Surrogate-model predictions

α-GaN, Zn_Ga substitutional defect and the Hf_Ga substitutional defect side by side by ML-predicted HSE06 → complex binding energy for total charge 0 0.57 eV
crystalline InGaZnO4, with Ga and Zn ordered in rows, complex of substitutional La on the Ga sublattice and La replacing a Zn atom by surrogate HSE06 → binding energy for E_F pinned at the conduction band's bottom 0.14 eV
monoclinic HfO2 (P21/c), interstitial Co beside a vacancy on the Hf site by ML-predicted HSE06 → E_B (neutral) 6.86 eV
diamond cubic Si, Mn interstitial paired with an O_i interstitial by surrogate HSE06 → binding energy (positive if they attract) (between neutral defects) 0.65 eV
zinc-blende InP (F-43m), nearest-neighbour configuration of the Se_P substitutional defect and Ga occupying one In site by surrogate HSE06 → binding energy, neutral complex from neutral partners -0.01 eV
theta-Al2O3 (C2/m), In on Al's site next to Zn on Al's site by ML-estimated HSE06 → pair binding energy for a Fermi level at the valence band's top -0.01 eV
anatase TiO2, one In atom in place of a host Ti atom adjacent to a single Ba atom replacing Ti by ML-estimated HSE06 → equilibrium binding energy at the conduction band's bottom -0.13 eV
monoclinic Ga2O3, interstitial Ga atom and one F atom in an interstitial position side by side by surrogate HSE06 → binding energy (positive if they attract) (F_i(-1) + Ga_i(+1) → F_i–Ga_i(0)) 0.88 eV